Surrogate-model predictions

4H-SiC, complex of Si-site N and an interstitial Co atom by ML-estimated hybrid DFT (HSE06) (remark: shallow levels aren't counted) => (-/0) acceptor level above the valence band 2.9 eV
monoclinic HfO2 (P2_1/c, no. 14), complex of Hf-site Cd and an interstitial Fe atom by surrogate hybrid DFT (HSE06) (remark: shallow levels aren't counted) => (0/+) donor level above the valence band 2.47 eV